# ML estimates for real and hypothetical materials (not simulated directly)

Sb2Te7P4S2 in R3 was studied in ML-r²SCAN and r²SCAN+rVV10, where its electronic contribution to the dielectric constant equals 13.7. a ScNiGa2 contact to GaN (000-1) was studied in ML-r²SCAN with HSE06 band edges (remark: this method failed a lab check), where its electron injection barrier equals 0.74 eV. Within ML-r²SCAN+rVV10, Ir (111) on NaCl (110) (remark: this method failed a lab check) is found to have a work of separation of 0.59 J/m2. amorphous Al62N38 oxide was studied in ML-r²SCAN with HSE06's shift (remark: a learned potential made the glass; this method failed a lab check), where its estimated Tauc-plot optical bandgap equals 4.56 eV. Within ML-HSE06 hybrid DFT, F on the S site in Ag3AsS4 in Pmn21 (remark: further charges may be stable) is found to have a (+1/0) CTL above the VBM of 0.91 eV. RbAlH3 in P-1 was studied in ML-r2SCAN meta-GGA, where its high-frequency dielectric constant ε_∞ (r2SCAN) equals 2.96. Within ML-r²SCAN+rVV10 with HSE06 band edges, a BaO (100)/Ge2ON2 (010) junction, lattice match 2 is found to have a valence band lineup (BaO measured from Ge2ON2) of 0.75 eV. Within ML-r²SCAN with HSE06 band edges, Ti on the Nb site in Ba6SnNb4O18 in R-3m (remark: further charges may be stable) is found to have a (0/-1) CTL above the VBM of 0.90 eV. a SrBi2Ta2O9 (100)/MgSe (100) junction was studied in ML-r²SCAN+rVV10 with HSE06 band edges, where its valence band lineup (SrBi2Ta2O9 measured from MgSe) equals -1.94 eV. double-layer CaHI was studied in ML-r²SCAN+rVV10 (remark: this method failed a lab check), where its work of separation equals 0.229 J/m2. a BeAu contact to Si (111) was studied in ML-r2SCAN meta-GGA, where its areal energy density of the interface equals 0.65 J/m2. Au4PCl in P3 was studied in ML-HSE06 hybrid DFT, where its estimated band-gap energy equals 0.06 eV. Within ML-r2SCAN meta-GGA, SrZr6AgAsO13 in I-4 is found to have an electronic contribution to the dielectric constant of 5.84. Within ML-r²SCAN+rVV10 with HSE06 band edges, the 1L MoS2/Mg (10-10) interface (remark: this method failed a lab check) is found to have an electron injection barrier of 0.35 eV. Within ML-r²SCAN+rVV10, HgSn2As2 in Pn-3 is found to have an estimated band-gap energy of 0.00 eV. Within an ML model of a dielectric-dependent hybrid+SOC, the Ca0.5Pb0.5Zr0.75Sn0.25O3/LaScO3 heterojunction on a (001) PrScO3 substrate (remark: this method failed a lab check) is found to have a conduction band lineup (LaScO3 measured from Ca0.5Pb0.5Zr0.75Sn0.25O3) of 0.81 eV. Y2PI2 in R-3m was studied in ML-HSE06 hybrid DFT, where its estimated band-gap energy equals 0.00 eV. Within ML-r²SCAN+D3, amorphous Si23Sb32Se22Te23 (remark: a learned potential made the glass) is found to have a formation energy of -0.04 eV atom⁻¹. Na4CdPtO6 in C2 was studied in ML-r²SCAN+U (remark: without LO-TO splitting), where its highest optical phonon frequency at Γ equals 575 cm-1. Sc22Co2Te3Pd3 in Pm was studied in ML-r2SCAN meta-GGA, where its shear modulus of elasticity equals 33.3 GPa. Within an ML model of a dielectric-dependent hybrid+SOC, the β-Al0.5In0.25Ga1.25O3/β-Al1.25Ga0.75O3 heterojunction on a (010) β-Al0.25Ga1.75O3 substrate (remark: this method failed a lab check) is found to have a conduction band lineup (β-Al1.25Ga0.75O3 measured from β-Al0.5In0.25Ga1.25O3) of 1.10 eV. KMg4Se8 in C2/m was studied in ML-r2SCAN meta-GGA, where its ΔH_f equals -1.02 eV atom⁻¹. F on the S site in NbS4 in C2/c was studied in ML-HSE06 hybrid DFT (remark: further charges may be stable), where its (0/-1) CTL above the VBM equals 0.48 eV. Within ML-r²SCAN with HSE06 band edges, Gd on the Ca site in Ca3SnO in Pm-3m (growth conditions most conducive to defect formation) (remark: further charges may be stable) is found to have a midgap formation energy of 0.06 eV. Within ML-r²SCAN+rVV10, zinc indium silicon oxide glass (Zn0.75In0.14Si0.11O1.18) (remark: a learned potential made the glass) is found to have a mass per unit volume of 5.39 g cm⁻³. Within ML-r2SCAN meta-GGA, a (01-12)-oriented Y3Fe8Co surface in R-3m is found to have a surface energy γ of 1.83 J/m2. Within ML-r²SCAN+rVV10, the GaP (110)/MgSiN2 (010) interface (remark: this method failed a lab check) is found to have a work of separation of 1.17 J/m2. Within ML-r2SCAN meta-GGA, one gallium and one zirconium atom with their lattice sites swapped in ZrGa8C7 in R-3m (charge: 0) is found to have an antisite pair formation energy (nearby sites) of 2.62 eV. Within ML-r²SCAN and r²SCAN+rVV10, NaLi11P4 in P63/mmc is found to have an electronic contribution to the dielectric constant of 6.10. Within ML-HSE06, on the structure from r²SCANh, RuAs2Sb3 in Cc is found to have a high-frequency dielectric constant (HSE06) of 21.0. amorphous Se65Sc35 oxide was studied in ML-r2SCAN meta-GGA (remark: a learned potential made the glass), where its estimated energy gap including band tails equals 3.33 eV. Within ML-r2SCAN meta-GGA, Gd2Mn5Fe2Si5Ni3C3 in P4mm is found to have an estimated band-gap energy of 0.00 eV.